Learned estimates of DFT results for real and hypothetical materials.

We ran ML-HSE on LaAuS2 [Pbcm] and found that its predicted bandgap is 2.22 eV.